# A fitted model's guesses for possibly hypothetical materials (not simulated directly)

CuCd2BS4 (I-4), Cd on S's site by ML-r2SCAN+rVV10 with HSE06 band edges (remark: further charges may be stable) => transition level below conduction band (+1/0) 1.06 eV